Estimated by a model fitted to DFT

Q: What does surrogate HSE06 hybrid DFT give for the (Sn_Si + Ga_Hf) complex in zircon-type hafnium(IV) silicate?
A: The complex binding energy for E_F at the VBM (energy released on pairing) is 0.39 eV.